A fitted model's guesses:

Q: What does ML-HSE06 give for LaBr2F [P63/mmc]?
A: The electronic permittivity is 3.50.